Estimated by a model fitted to DFT

Formula & Space group & System & Functional & Remark & Result \\
\hline
baddeleyite (zirconia) & - & barium–cobalt defect pair ($\mathrm{Ba_{Zr}}$–$\mathrm{Co_{i}}$) & ML-estimated hybrid DFT (HSE06) & shallow levels aren't counted & transition level ε(3+/2+) measured from the VBM 0.96 eV \\
theta-Al2O3 & C2/m & interstitial C next to interstitial Cl & ML-predicted hybrid DFT (HSE06) & shallow levels aren't counted & transition level ε(-/3-) measured from the VBM 5.62 eV \\
low quartz (silica) & - & tin–vacancy defect pair (SnSi–VO) & ML-predicted hybrid DFT (HSE06) & shallow levels aren't counted & transition level ε(2+/0) measured from the VBM 2.13 eV \\
AlN (aluminum nitride) & - & phosphorus–carbon defect pair ($\mathrm{P_{Al}}$–$\mathrm{C_{i}}$) & ML-predicted hybrid DFT (HSE06) & shallow levels aren't counted & transition level ε(4+/3+) measured from the VBM 0.62 eV \\
GaN (gallium nitride) & - & sodium–yttrium defect pair (NaGa–YGa) & ML-hybrid DFT (HSE06) & shallow levels aren't counted & transition level ε(+/0) measured from the VBM 0.09 eV \\
HfSiO$_4$ (hafnium silicate) & I4$_1$/amd & carbon–copper defect pair ($\mathrm{C_{Hf}}$–$\mathrm{Cu_{i}}$) & ML-hybrid DFT (HSE06) & shallow levels aren't counted & transition level ε(-/2-) measured from the VBM 5.47 eV \\
bixbyite yttrium oxide & - & germanium–nickel defect pair ($\mathrm{Ge_{Y}}$–$\mathrm{Ni_{i}}$) & surrogate hybrid DFT (HSE06) & shallow levels aren't counted & transition level ε(2-/3-) measured from the VBM 5.02 eV \\
4H-silicon carbide & - & scandium–chlorine defect pair ($\mathrm{Sc_{C}}$–$\mathrm{Cl_{i}}$) & ML-predicted hybrid DFT (HSE06) & shallow levels aren't counted & transition level ε(+/0) measured from the VBM 1.37 eV \\